Properties predicted by machine learning for materials that may not exist:

Compound & Space group & Functional & Result \\
\hline
CuBe4AlO6 & R-3m & ML-PBEsol+U, on the structure from r2SCAN+U & high-frequency dielectric constant ε$_{∞}$ 4.17 \\
TlSn$_{2}$Br$_{5}$ & #14 & ML-r2SCAN+rVV10 & formation enthalpy -0.88 eV atom⁻¹ \\
Mn$_{3}$Mo(2 1 0) & #223 & ML-r2SCAN meta-GGA & surface formation energy 2.12 J m⁻² \\
Y$_{3}$Ag$_{4}$Sn$_{2}$Si$_{2}$ & #71 & ML-r2SCAN meta-GGA & formation enthalpy -0.53 eV atom⁻¹ \\